Learned estimates of DFT results (not calculations):

ML-DFT-r2SCAN run on Ba3Ga2NbO9 (space group P-3m1) finished: formation energy from the elements = -2.70 eV atom⁻¹